Machine-learning estimates, not calculations

tetragonal YSi2 (001)/tetragonal MnGa (001) stack
functional: ML-estimated r²SCAN+rVV10
work of separation W_sep: 3.86 J/m2

cubic ScSb (100)/cubic HfW2 (100) stack
functional: ML-estimated r²SCAN+rVV10
work of separation W_sep: 2.6 J/m2

C2/c Ta2O5(100) on I4122 CdAs2(110)
functional: ML-estimated r²SCAN+rVV10
work of separation W_sep: 0.74 J/m2

cubic Cu (110)/tetragonal ThOSe (001) stack
functional: ML-estimated r²SCAN+rVV10
remark: this method failed a lab check: work of separation
work of separation W_sep: 1.08 J/m2